CaGaCoSbAs (space group I-4m2) by ML-r2SCAN+rVV10 → E_form -0.5 eV atom⁻¹